Within ML-r2SCAN with HSE06's shift, non-crystalline Se-Zr-Sb (27 at.% Zr and 21 at.% Sb, balance Se) (remark: a learned potential made the glass; this method failed a lab check) is found to have a predicted Tauc gap of 1.46 eV.

Within ML-r2SCAN with HSE06's shift, non-crystalline Al-Ge-B-O (cation ratio Al:Ge:B = 67:19:14) (remark: a learned potential made the glass; this method failed a lab check) is found to have a predicted Tauc gap of 4.99 eV.

Within ML-r2SCAN with HSE06's shift, non-crystalline Hf-Mg-Nb-O (cation ratio Hf:Mg:Nb = 61:32:7) (remark: a learned potential made the glass; this method failed a lab check) is found to have a predicted Tauc gap of 4.69 eV.

non-crystalline Si-Zn-O (cation ratio Si:Zn = 85:15) was studied in ML-r2SCAN with HSE06's shift (remark: a learned potential made the glass; this method failed a lab check), where its predicted Tauc gap equals 5.55 eV.

Within ML-r2SCAN with HSE06's shift, non-crystalline Hf₃₄.₁Ba₂.₇₁B₁.₁₆Bi₀.₇₇O₃₆.₁₄N₂₅.₁₁ (remark: a learned potential made the glass; this method failed a lab check) is found to have a predicted Tauc gap of 3.35 eV.

Within ML-r2SCAN with HSE06's shift, amorphous Hf64Ta15Fe11La10 oxide (remark: a learned potential made the glass; this method failed a lab check) is found to have a predicted Tauc gap of 4.69 eV.

Within ML-r2SCAN with HSE06's shift, non-crystalline W-Si-Al-O (cation ratio W:Si:Al = 49:44:7) (remark: a learned potential made the glass; this method failed a lab check) is found to have a predicted Tauc gap of 4.32 eV.

Within ML-r2SCAN with HSE06's shift, non-crystalline Hf₂₁.₂La₈.₄Si₅.₁Al₁.₈O₅₃.₉N₉.₅ (remark: a learned potential made the glass; this method failed a lab check) is found to have a predicted Tauc gap of 4.33 eV.

non-crystalline Zr-B-Si-Ti-O (cation ratio Zr:B:Si:Ti = 33:30:30:7) was studied in ML-r2SCAN with HSE06's shift (remark: a learned potential made the glass; this method failed a lab check), where its predicted Tauc gap equals 4.85 eV.

non-crystalline Si-Zn-O (cation ratio Si:Zn = 87:13) was studied in ML-r2SCAN with HSE06's shift (remark: a learned potential made the glass; this method failed a lab check), where its predicted Tauc gap equals 5.73 eV.

Within ML-r2SCAN with HSE06's shift, amorphous Zr51Nb49 oxide (remark: a learned potential made the glass; this method failed a lab check) is found to have a predicted Tauc gap of 4.31 eV.

Within ML-r2SCAN with HSE06's shift, amorphous Ge39Sb16Se27Te18 (remark: a learned potential made the glass; this method failed a lab check) is found to have a predicted Tauc gap of 0.52 eV.

amorphous Al59Si23Zr10Mg8 oxynitride with 14% N was studied in ML-r2SCAN with HSE06's shift (remark: a learned potential made the glass; this method failed a lab check), where its predicted Tauc gap equals 4.87 eV.

Within ML-r2SCAN with HSE06's shift, amorphous Sb28Ge28Al35Se9 (remark: a learned potential made the glass; this method failed a lab check) is found to have a predicted Tauc gap of 0.94 eV.

amorphous Ta61Zr27Mg12 oxide was studied in ML-r2SCAN with HSE06's shift (remark: a learned potential made the glass; this method failed a lab check), where its predicted Tauc gap equals 4.79 eV.

Within ML-r2SCAN with HSE06's shift, non-crystalline W-Hf-Ti-O (cation ratio W:Hf:Ti = 48:42:10) (remark: a learned potential made the glass; this method failed a lab check) is found to have a predicted Tauc gap of 4.13 eV.

Within ML-r2SCAN with HSE06's shift, non-crystalline (Bi₀.₇₆La₀.₂₄)₂O₃ (remark: a learned potential made the glass; this method failed a lab check) is found to have a predicted Tauc gap of 3.04 eV.

non-crystalline S-Ge-As-Ba (18 at.% Ge, 16 at.% As and 4 at.% Ba, balance S) was studied in ML-r2SCAN with HSE06's shift (remark: a learned potential made the glass; this method failed a lab check), where its predicted Tauc gap equals 2.43 eV.

Within ML-r2SCAN with HSE06's shift, non-crystalline Al-Zn-Zr-O (cation ratio Al:Zn:Zr = 64:31:5) (remark: a learned potential made the glass; this method failed a lab check) is found to have a predicted Tauc gap of 4.44 eV.

non-crystalline S-Ge-Si (28 at.% Ge and 12 at.% Si, balance S) was studied in ML-r2SCAN with HSE06's shift (remark: a learned potential made the glass; this method failed a lab check), where its predicted Tauc gap equals 2.11 eV.

non-crystalline Al₂₀.₉Hf₁₇.₈O₄₉.₆N₁₁.₆ was studied in ML-r2SCAN with HSE06's shift (remark: a learned potential made the glass; this method failed a lab check), where its predicted Tauc gap equals 4.38 eV.

amorphous P49Ca34Hf17 oxide was studied in ML-r2SCAN with HSE06's shift (remark: a learned potential made the glass; this method failed a lab check), where its predicted Tauc gap equals 6.61 eV.

Within ML-r2SCAN with HSE06's shift, non-crystalline Al-Si-Ca-O (cation ratio Al:Si:Ca = 80:10:10) (remark: a learned potential made the glass; this method failed a lab check) is found to have a predicted Tauc gap of 5.73 eV.

Within ML-r2SCAN with HSE06's shift, non-crystalline Ge-Se-Te-In (30 at.% Se, 21 at.% Te and 8 at.% In, balance Ge) (remark: a learned potential made the glass; this method failed a lab check) is found to have a predicted Tauc gap of 0.54 eV.